{"formula": "La5In2Sn2", "sg": "Cmce", "case": "(111) surface", "xc": "ML-RPBE", "S adsorption energy (RPBE) [eV]": -3.04}